Compound	Theory	Remark	Result
AlSb/InP on InP0.9375Sb0.0625(001)	ML-HSE06 + SOC	this method failed a lab check	valence band offset Ev(AlSb) − Ev(InP) 0.83 eV
a-(Lu2O3)0.613(GeO2)0.319(Al2O3)0.067	ML-r²SCAN+rVV10	a learned potential made the glass	dens. 8.05 g/cm^3